Estimated by a model fitted to DFT

compound & functional & remark & ideal work of separation [J/m2] \\
\hline
TiAl(101) on Mo2B(101) (CuAl2 structure) & ML-r²SCAN+rVV10 & this method has passed no lab check, and failed one on pairs that react & 4.1 \\
P6/mmm YGa2(0001) on P4/nmm BaHfN2(001) & ML-r²SCAN+rVV10 & this method failed a lab check: work of separation & 1.21 \\
P-6m2 ZrTe(10-10) on I41/amd YSi2(001) & ML-r²SCAN+rVV10 & - & 0.96 \\
cubic AuZn(111) grown on rhombohedral YOF(0001) & ML-r²SCAN+rVV10 & this method failed a lab check: work of separation & 0.44 \\
P63/mmc Nb4AlC3(0001) on Im-3m Ta(100) & ML-r²SCAN+rVV10 & - & 4.11 \\
bcc Li(110) grown on orthorhombic AlInN2(010) [wurtzite (10-10)] & ML-r²SCAN+rVV10 & this method failed a lab check: work of separation & 2.09 \\
C2/m Gd3BiO3(100) on Pbca PdS2(001) & ML-r²SCAN+rVV10 & - & 1.15 \\
rhombohedral Y2C(0001) grown on hexagonal AuSn(0001) & ML-r²SCAN+rVV10 & - & 2.93 \\
orthorhombic BaAg2(112) grown on hexagonal C(0001) & ML-r²SCAN+rVV10 & - & 0.56 \\
rhombohedral Ti5Al2C3(0001) grown on tetragonal SnO2(110) & ML-r²SCAN+rVV10 & this method failed a lab check: work of separation & 4.33 \\
monoclinic NbSb2(001) grown on α-SnWO4(010) & ML-r²SCAN+rVV10 & this method failed a lab check: work of separation & 1.22 \\
monoclinic Ta6S(100) grown on cubic SnF3(110) & ML-r²SCAN+rVV10 & this method failed a lab check: work of separation & 2.24 \\
cubic CoSi2(111) grown on tetragonal TiAl3(112) & ML-r²SCAN+rVV10 & - & 2.8 \\
hexagonal MgTe(10-10) grown on orthorhombic CrSBr(001) & ML-r²SCAN+rVV10 & - & 0.17 \\
hexagonal Cd(0001) grown on cubic GaAs(111)B & ML-r²SCAN+rVV10 & this method failed a lab check: work of separation & 1.14 \\
tetragonal CaHCl(001) grown on orthorhombic Y3TaO7(010) & ML-r²SCAN+rVV10 & - & 0.64 \\
fcc Pb(100) grown on cubic RbF(100) & ML-r²SCAN+rVV10 & this method failed a lab check: work of separation & 0.23 \\
cubic ScPt(111) grown on trigonal GaPO4(0001) & ML-r²SCAN+rVV10 & this method failed a lab check: work of separation & 3.12 \\
orthorhombic AuSn4(010) grown on cubic YP(100) & ML-r²SCAN+rVV10 & - & 1 \\
Pm-3m TmIn3(110) on Pm-3m VRh3(110) & ML-r²SCAN+rVV10 & - & 3.94 \\
orthorhombic YSi(111) grown on β-CdUO4(010) & ML-r²SCAN+rVV10 & this method failed a lab check: work of separation & 1.86 \\
cubic ScAl3(111) grown on tetragonal NbP(101) & ML-r²SCAN+rVV10 & - & 2.67 \\
Pm-3m YPt3(110) on Fm-3m Au(110) & ML-r²SCAN+rVV10 & - & 3.64 \\
cubic TiN(100) grown on rock-salt HoN(100) & ML-r²SCAN+rVV10 & this method failed a lab check: work of separation & 1.24 \\